Estimates, from a fitted model

The ML-estimated lattice constant of Fe2NiCl (F-43m) is roughly 0.3914 nm.